Estimates for ideal, clean interfaces

- gallium fluoride (11-20) grown on strontium chloride (111): ML-estimated r2SCAN+rVV10 interfacial work of separation 0.51 J/m2
- Co2MnAl (110) grown on ilmenite-type calcium stannate (10-14): ML-estimated r2SCAN+rVV10 (remark: this method failed a lab check: work of separation) interfacial work of separation 2.07 J/m2
- Pa-3 PtAs2(110) on Pm-3m BaSnO3(110): ML-estimated r2SCAN+rVV10 interfacial work of separation 1.54 J/m2
- PdHg (110) grown on ruthenium dioxide (100): ML-estimated r2SCAN+rVV10 interfacial work of separation 1.33 J/m2
- YMg (100) grown on cesium lead chloride (100): ML-estimated r2SCAN+rVV10 (remark: this method failed a lab check: work of separation) interfacial work of separation 1.3 J/m2
- ZrNi3 (10-10) grown on Ti2AlN (0001): ML-estimated r2SCAN+rVV10 interfacial work of separation 5.16 J/m2
- yttrium (0001) deposited on zirconia (101) (tetragonal zirconia type): ML-estimated r2SCAN+rVV10 (remark: this method failed a lab check: a work of adhesion's change between two substrates) interfacial work of separation 2.07 J/m2
- Fm-3m Cu(100) on I4/mcm Ta2Si(211): ML-estimated r2SCAN+rVV10 interfacial work of separation 3.86 J/m2
- copper (110) grown on PtAl (100): ML-estimated r2SCAN+rVV10 interfacial work of separation 3.04 J/m2
- lithium (110) deposited on rock salt-structured hafnium nitride (110): ML-estimated r2SCAN+rVV10 (remark: this method has passed no lab check, and failed one on pairs that react) interfacial work of separation 2.42 J/m2
- P63/mmc Ti3Al(20-21) on I4/mmm Pt2Si(112): ML-estimated r2SCAN+rVV10 interfacial work of separation 4.08 J/m2
- P63/mmc PtSb(10-11) on Pmn21 WTe2(001): ML-estimated r2SCAN+rVV10 interfacial work of separation 0.99 J/m2